Surrogate-model predictions

Cmcm CaAg(010) on Im-3m Nb(110) | surrogate r2SCAN+rVV10 | work of separation (WoS) 1.87 J/m²